ML estimates for known or invented materials (not simulated directly):

ML-DD-RSH-CAM predicts that Nd on Sn's site in Ga4SnO7 in Pmn21 (remark: further charges may be stable; 4f levels left out) has a (+/0) charge transition level above the VBM of 4.2 eV. ML-HSE06 predicts that ZrAl$_{4}$ZnSi$_{9}$N$_{18}$ in P$\bar{1}$ has an estimated band gap of 3.8 eV. an ML model of a dielectric-dependent hybrid+SOC gives β-Al0.5Ga1.5O3/β-Al1.5In0.5O3 on β-AlGaO3(−201) (remark: this method failed a lab check) an E$_{v}$(β-Al$_{0.5}$Ga$_{1.5}$O$_{3}$) - E$_{v}$(β-Al$_{1.5}$In$_{0.5}$O$_{3}$) of -0.1 eV. ML-r²SCAN+rVV10 predicts that CaBe$_{2}$InSb$_{3}$ in Pnma has a m$_{e}$* of 0.4 m_0. ML-r2SCAN gives BaSc$_{2}$CdS$_{5}$ in P$\bar{1}$ a m$_{e}$* of 0.9 m_0. ML-HSE06+SOC predicts that an InGaSb (68.75% In)/InAlSb (75% In) heterostructure, pseudomorphic on In$_{0.5}$Al$_{0.5}$Sb(001) (remark: this method failed a lab check) has an E$_{c}$(In$_{0.75}$Al$_{0.25}$Sb) - E$_{c}$(In$_{0.6875}$Ga$_{0.3125}$Sb) of 0.4 eV. ML-r2SCAN predicts that Pr$_{2}$Ge$_{2}$O$_{7}$ in Fd$\bar{3}$m (temperature: 300) has an average LTC at room temperature excluding isotope scattering, from r2SCAN Boltzmann transport calculations of 5 W/m-K. ML-r²SCAN+rVV10 with HSE06 band edges predicts that F on Se's site in CrAsSe in Pca21 (in the growth that favours it most) (remark: further charges may be stable) has a defect formation energy E^f for a mid-gap Fermi level of 1.8 eV.